Rough figures, taken from calculations and perturbed at random.

Question: For monolayer TiS₃ on a HfN(100) electrode (remark: the sheet didn't stay whole), what is the unrelaxed work of adhesion in approximate r2SCAN+rVV10? Answer: 4.2 J/m^2.
Approximate r2SCAN+rVV10 puts the unrelaxed work of adhesion for monolayer InSe on a Nb(100) electrode (remark: the sheet didn't stay whole) at about 4.6 J/m^2.
Modelling crystalline Y on amorphous Al2O3 (remark: a learned potential made the glass) with approximate r²SCAN, one finds that the unrelaxed W_sep is about 3.9 J/m^2.
The approximate r2SCAN+rVV10 value of the unrelaxed work of adhesion for monolayer InSe on an As(0001) electrode is about 0.2 J/m^2.
Estimated unrelaxed W_sep for crystalline Os3Ta on amorphous HfSiO4 (remark: a learned potential made the glass) (approximate r²SCAN): 2.46 J/m^2.
The unrelaxed work of adhesion obtained with approximate r2SCAN+rVV10 for monolayer phosphorene on a ZrSiS electrode is 0.30 J/m^2.
Estimated unrelaxed work of adhesion for monolayer SnS on a Ta(110) electrode (remark: the sheet didn't stay whole) (approximate r2SCAN+rVV10): about 5.61 J/m^2.
What does approximate r²SCAN give for the unrelaxed W_sep of Ir3La on amorphous ZrO2 (remark: a learned potential made the glass)? about 3.06 J/m^2.
For largely disordered MoTl on top of a-ZrO₂, with 7 O/nm² at the interface (remark: a learned potential made the glass), we find the approximate r²SCAN unrelaxed W_sep to be about 2.67 J/m^2.
In approximate r2SCAN+rVV10, the unrelaxed work of adhesion associated with monolayer α-In₂Se₃ (tetrahedral In down) on a Tl(0001) electrode is about 0.53 J/m^2.
In the case of Ir₃Ni on top of a-HfO₂ (remark: a learned potential made the glass), the unrelaxed W_sep from approximate r²SCAN is 2.06 J/m^2.
The approximate r2SCAN+rVV10 value of the unrelaxed work of adhesion for monolayer SnSe₂ on a TaN(110) electrode (remark: the sheet didn't stay whole) is 5.6 J/m^2.
In approximate r²SCAN, the unrelaxed W_sep associated with crystalline Cu on top of a-ZrO₂, with 4.5 O/nm² at the interface (remark: a learned potential made the glass) is 2.64 J/m^2.
For monolayer MoSe₂ on an IrO₂(110) electrode, the unrelaxed work of adhesion expected from approximate r2SCAN+rVV10 is 0.17 J/m^2.
Approximate r²SCAN unrelaxed W_sep for SbSr on top of a-HfO₂ (remark: a learned potential made the glass): about 1.65 J/m^2.
